Estimated by a model fitted to DFT

compound, method, remark, work of separation [J/m²]
tetragonal BiOCl(001)/α-Mg3Sb2(0001), ML-estimated r2SCAN+rVV10, -, 0.49
fcc Co(100)/cubic HfRu(110), ML-estimated r2SCAN+rVV10, -, 4.25
Al3Sc(111) coating on WO3(001) (monoclinic tungsten trioxide type), ML-estimated r2SCAN+rVV10, this method failed a lab check: a work of adhesion's change between two substrates, 2.09
fcc Au(100)/orthorhombic BaH2(001), ML-estimated r2SCAN+rVV10, this method failed a lab check: work of separation, 1.26
orthorhombic Ge2ON2(110)/monoclinic YTaO4(11-1), ML-estimated r2SCAN+rVV10, -, 1.18
cubic ScPt3(100)/rhombohedral NaYS2(0001), ML-estimated r2SCAN+rVV10, this method failed a lab check: work of separation, 0.54
δ-Ni2Si(001)/SiO2(001) [P4_12_12], ML-estimated r2SCAN+rVV10, this method failed a lab check: work of separation, 1.96
Al(111) coating on B2O3(01−11) (trigonal boria type), ML-estimated r2SCAN+rVV10, this method failed a lab check: a work of adhesion's change between two substrates, 0.26
L12 VIr3(110)/B2 PrMg(110), ML-estimated r2SCAN+rVV10, -, 4.38
I-42d CuBS2(101) on P42/nmc HfO2(001), ML-estimated r2SCAN+rVV10, -, 0.84
tetragonal TiGa3(112)/cubic CdF2(110), ML-estimated r2SCAN+rVV10, this method failed a lab check: work of separation, 1.3
antiperovskite Ti3InN(100)/orthorhombic PtGeSe(100), ML-estimated r2SCAN+rVV10, this method failed a lab check: work of separation, 2.62
fluorite-type PrH2(111)/tetragonal MgSiAs2(110), ML-estimated r2SCAN+rVV10, this method failed a lab check: work of separation, 1.27
Pnma NiGe(101) on R-3m Sr2NI(11-20), ML-estimated r2SCAN+rVV10, this method failed a lab check: work of separation, 1.25
cubic ScS(100)/trigonal Pr2O3(01-11), ML-estimated r2SCAN+rVV10, this method failed a lab check: work of separation, 1.09
A15 Nb3Au(100)/trigonal Er2O2Se(01-11), ML-estimated r2SCAN+rVV10, this method failed a lab check: work of separation, 1.77
P6/mmm BaAg5(10-10) on Fd-3m LaMg2(100), ML-estimated r2SCAN+rVV10, -, 1.94
413 MAX phase AlTi4N3(0001)/orthorhombic CaAg(111), ML-estimated r2SCAN+rVV10, -, 2.36
fcc Al(100)/Chevrel-phase Mo3Te4(10-11), ML-estimated r2SCAN+rVV10, -, 0.9
orthorhombic V6Si5(011)/orthorhombic IrGe(101), ML-estimated r2SCAN+rVV10, -, 3.64
orthorhombic LaRh(010)/tetragonal SnF4(001), ML-estimated r2SCAN+rVV10, this method failed a lab check: work of separation, 3.97
orthorhombic Ru5Si3(110)/tetragonal Hf2Ge(211), ML-estimated r2SCAN+rVV10, -, 4.35
B2 TbMg(111)/InSe(0001) [P-6m2], ML-estimated r2SCAN+rVV10, this method failed a lab check: work of separation, 2.05
rhombohedral La4Ti3O12(0001)/orthorhombic AlInN2(010) [wurtzite (10-10)], ML-estimated r2SCAN+rVV10, -, 1.3